Predictions of a model fitted to DFT for known or invented materials (not first-principles results):

Ba5Pt3RhAu3 (P21/c) by ML-DFT (r2SCAN) -> interband ε2 (3 eV) 9.7
Y2RuZnC (P4/mmm) by ML-DFT (r2SCAN) -> interband ε2 (3 eV) 10.4